Estimates from a network trained on simulations.

crystal  method  remark  ΦBn [eV]
LaC2/Ge(111) metal-semiconductor junction  ML-r2SCAN with HSE06 band edges  this method failed a lab check  0.41
TiPt8 on InP(110)  ML-r2SCAN with HSE06 band edges  this method failed a lab check  0.34
IrSn/InP(110) metal-semiconductor junction  ML-r2SCAN with HSE06 band edges  this method failed a lab check  0.39
TiRh3 on 6H-SiC(0001)  ML-r2SCAN with HSE06 band edges  this method failed a lab check  1.32
Cr3Ga/Si(001) metal-semiconductor junction, with As segregated at the interface  ML-r2SCAN with HSE06 band edges  this method failed a lab check  0.44
TaCr2/Si(111) metal-semiconductor junction  ML-r2SCAN with HSE06 band edges  this method failed a lab check  0.47
TaV2/Ga2AsSb(001) metal-semiconductor junction  ML-r2SCAN with HSE06 band edges  this method failed a lab check  0.16
PdSn4 on AlN(10-10)  ML-r2SCAN with HSE06 band edges  this method failed a lab check  2.64
VNi3 on ZnO(0001)  ML-r2SCAN with HSE06 band edges  this method failed a lab check  -0.72
ScPt/Ge(111) metal-semiconductor junction  ML-r2SCAN with HSE06 band edges  this method failed a lab check  0.35
Ni2In3 on GaN(000-1)  ML-r2SCAN with HSE06 band edges  this method failed a lab check  1.66
Na/GaN(000-1) metal-semiconductor junction  ML-r2SCAN with HSE06 band edges  this method failed a lab check  2.33
Zr3Ga2/AlGaN2(0001) metal-semiconductor junction  ML-r2SCAN with HSE06 band edges  this method failed a lab check  0.81
Sc3Si5/AlGaN2(000-1) metal-semiconductor junction  ML-r2SCAN with HSE06 band edges  this method failed a lab check  1.24
TaSi2/c-BN(001) metal-semiconductor junction  ML-r2SCAN with HSE06 band edges  this method failed a lab check  2.94
VCoSi/AlGaN2(0001) metal-semiconductor junction  ML-r2SCAN with HSE06 band edges  this method failed a lab check  1.27
Zr3Si2/3C-SiC(001) metal-semiconductor junction  ML-r2SCAN with HSE06 band edges  this method failed a lab check  0.41
Ta/β-Ga2O3(001) metal-semiconductor junction  ML-r2SCAN with HSE06 band edges  this method failed a lab check  0.01
LaGa2/GaN(000-1) metal-semiconductor junction  ML-r2SCAN with HSE06 band edges  this method failed a lab check  1.02
ZrZn/ZnO(0001) metal-semiconductor junction  ML-r2SCAN with HSE06 band edges  this method failed a lab check  -0.69
Ta5Si3 on BeTe(110)  ML-r2SCAN with HSE06 band edges  this method failed a lab check  1.63
NbIr on Ga2AsSb(110)  ML-r2SCAN with HSE06 band edges  this method failed a lab check  0.08
Hf5Si3/Si(111) metal-semiconductor junction, with Li segregated at the interface  ML-r2SCAN with HSE06 band edges  this method failed a lab check  0.39
Ti3Cu4/Ge(111) metal-semiconductor junction  ML-r2SCAN with HSE06 band edges  this method failed a lab check  0.48